Crystal & Theory & Energy per unit interface area [J m⁻²] \\
\hline
Ti5Sn3/AlN(0001) Schottky junction & ML-r2SCAN & 1.9 \\
Ti2AlC/GaAs(110) Schottky junction & ML-r2SCAN & -0.2 \\
α-FeSi2/CdSe(000-1) Schottky junction & ML-r2SCAN & 1.7 \\
Dy/CdSe(0001) Schottky junction & ML-r2SCAN & -3.0 \\